These calculated values have been blurred a little, so none is exact

When Sc on Ti moving with a neighbouring V_Ti in the -5 charge state in TiO2 (P42/mnm) (rutile) is calculated with approximate HSE06 (remark: The guest and the vacancy have formal charges of one sign, so they may repel, and be kept together only by the definition), the diffusion barrier (in all three dimensions) is 2.1 eV.